We used a machine-learned model to estimate what the named method would give for every value below; these are not calculations or measurements. Some random noise has been added.

With exchange and correlation described by estimated HSE06, the pair dissociation energy (energy needed to split the neutral pair into isolated neutral defects) for the W interstitial paired with Br on the Si sublattice at nearest-neighbour distance in SiGe, ordered as zinc blende (the real alloy is random) is about 2.0 eV.
When the nearest-neighbour configuration of S substituting for Ge and the Zr-on-Si substitution in SiGe, ordered as zinc blende (the real alloy is random) is treated with estimated HSE06, the binding energy (energy released when two neutral defects form a neutral pair) is 2.0 eV.
We consider Al at a site normally held by Si and an interstitial Pd atom on neighbouring sites in silicon, for which the estimated HSE06 neutral binding energy (referenced to the two isolated neutral defects, positive if pairing is favoured) is 1.3 eV.
In this work, the neutral-state binding energy for Ge (Fd-3m) containing the Nb_i defect and a single Pt interstitial as nearest neighbours at the estimated HSE06 level is 1.1 eV.
Density functional theory with estimated r2SCAN puts the dopant segregation energy for S at an interstitial site at the interface between LaPd3 and Si(001) (remark: an idealized interface) at -2.8 eV.
Here the total binding energy (fully separated minus clustered, neutral charge states throughout) for the vacancy-centred In2CV cluster in Si is given by estimated HSE06 as about 4.0 eV.
Entry for a defect pair in C (Fd-3m) with one In atom in place of a host C atom next to substitutional Te: estimated HSE06 complex binding energy (sum of the two neutral formation energies minus that of the neutral pair) = 2.1 eV.
The table lists the estimated r2SCAN interface segregation energy for a substitutional Ga atom where amorphous La0.6Al0.4O1.5 meets Ge(001) (remark: an idealized interface; a learned potential made the glass) as about -0.4 eV.
With the estimated HSE06 functional, the pair binding energy for the first-neighbour pair formed by the Pt-on-W substitution and one Ge atom in place of a host W atom in monolayer WSe2 (remark: all defects neutral) works out to about 1.4 eV.
Estimated interface segregation energy (lowest-energy interface site minus semiconductor bulk site) for In substituting for Ge at the Ge(001) face beneath a layer of Hf (remark: an idealized interface) (estimated r2SCAN): -0.8 eV.
Based on estimated HSE06, the defect-pair binding energy for β-Ga2O3 with H at a site normally held by O sitting right next to the Y_Ga substitutional defect (remark: all defects neutral) is estimated at 0.3 eV.
If you need the relaxed interfacial work of separation for the Ir(111)-on-ZrO2(-111) (baddeleyite structure) interface carrying an amount of Zr equivalent to 0.43 ML (remark: this method failed a lab check: a work of adhesion's change between two substrates), estimated r2SCAN+rVV10 gives 2.3 J/m2.
